Surrogate-model predictions (not first-principles results).

ML-HSE06+SOC run on Al0.6875Ga0.3125Sb/In0.375Al0.5625Ga0.0625As0.75P0.25 heterojunction, strained to GaAs (001) (remark: this method failed a lab check) finished: band offset CBM(In0.375Al0.5625Ga0.0625As0.75P0.25) − CBM(Al0.6875Ga0.3125Sb) = 0.2 eV
ML-r2SCAN run on orthorhombic TmNi2B4 in No. 71 finished: incompressibility = 221 GPa
ML-r2SCAN run on ZnScDyO4 in Imma finished: hole effective mass = 1.9 m_0
ML-r2SCAN with hybrid band edges run on amorphous B0.8Er0.2O1.5 on SiGe3 (remark: a learned potential made the glass; this method failed a lab check; 4f levels left out) finished: conduction band offset (barrier for electrons) = 3.8 eV
ML-r2SCAN with HSE06's shift run on a-Sb21Sn23Ge10Se46 (remark: a learned potential made the glass; this method failed a lab check) finished: predicted optical band gap Eg from the Tauc plot = 0.6 eV
ML-HSE06 run on rhombohedral Na6Li2MnO6 in No. 148 finished: predicted bandgap = 3.5 eV
ML-r2SCAN+rVV10 run on hexagonal Co(0001) grown on YOF(0001) (remark: this method failed a lab check) finished: work of separation = 0.5 J/m^2
ML-r2SCAN and r2SCAN+rVV10 run on trigonal KHf2SbS6 in No. 162 finished: high-frequency dielectric constant = 6.3